Rough figures, taken from calculations and perturbed at random

approximate HSE06 predicts that an interstitial oxygen atom next to a silicon monovacancy in 4H-SiC (remark: v_Si–O_i(-2) can rearrange into a lower defect; v_Si–O_i can rearrange into a lower defect; v_Si can rearrange into a lower defect) has a binding energy (positive if they attract) (v_Si(-2) + O_i(0) → v_Si–O_i(-2)) of 2.47 eV.
approximate HSE06 predicts that tungsten on the indium site next to gallium on the indium site in bixbyite In2O3 has a binding energy (positive if they attract) (between neutral defects) of 0.38 eV.
approximate HSE06 gives an oxygen monovacancy next to sodium on the copper site in cuprite Cu2O a binding energy (positive if they attract) (between neutral defects) of -0.42 eV.
approximate HSE06 predicts that tantalum on the hafnium site next to barium on the hafnium site in m-HfO2 has a binding energy (positive if they attract) (Ba_Hf(-2) + Ta_Hf(0) → Ba_Hf–Ta_Hf(-2)) of 0.2 eV.
approximate HSE06 gives an oxygen monovacancy next to an oxygen monovacancy in rhombohedral LaAlO3 (No. 167) a binding energy (positive if they attract) (between neutral defects) of 0.8 eV.
approximate HSE06 gives a fluorine monovacancy next to oxygen on the fluorine site in fluorite CaF2 (remark: the host may rearrange around O_F–v_F(+2); the host may rearrange around O_F(+1)) a binding energy (positive if they attract) (O_F(+1) + v_F(+1) → O_F–v_F(+2)) of -0.25 eV.
approximate HSE06 gives selenium on the sulfur site next to phosphorus on the sulfur site in molybdenite (MoS2) (No. 194) (remark: P_S–Se_S(-1) has its parts in two layers) a binding energy (positive if they attract) (Fermi level at the conduction band's bottom) of -0.22 eV.
approximate HSE06 predicts that Al on Zn's site next to Hf on In's site in InGaZnO4 (P2/m) (an ordered alloy) has a binding energy (positive if they attract) (Fermi level at the valence band's top) of -0.04 eV.